Estimates from a network trained on simulations for materials that may not exist (not first-principles results)

Compound & Space group & Case & Theory & Remark & Result \\
\hline
Cd₄MnTe₅ & I4̄, no. 82 & at 300 K & ML-r2SCAN+rVV10 & - & isotopically pure lattice thermal conductivity 5 W/m·K \\
Ca4Bi2O & I4/mmm & Ca migration by the interstitial mechanism, charge: 2, path: the easiest & ML-HSE06 on a learned potential's paths & - & Em 0.7 eV \\
cobalt pyrovanadate & C2/c, no. 15 & - & ML-r2SCAN+U & - & average electron effective mass 5 m0 \\
Cs₂HgS₂ (241) surface & Cmmm, no. 65 & - & ML-r2SCAN+rVV10 & - & ionisation energy 4.1 eV \\
Fe₂Ni₃ (001) surface & I4/mmm, no. 139 & - & ML-r²SCAN & - & workfunction 4.5 eV \\
Sr₅Ga₃Ni₅Au₂ & P6̄c2, no. 188 & - & ML-r²SCAN & - & bulk modulus 57 GPa \\
Sr(111) on top of Bi₂O₃(010) (bismite structure) & - & - & ML-r2SCAN+rVV10 with HSE06 band edges & - & ΦBn 0.7 eV \\
Fm-3m Na2S(110) on Pm-3m Ca3BiN(110) & - & - & ML-r2SCAN+rVV10 & this method failed a lab check & ideal work of separation 0.7 J/m^2 \\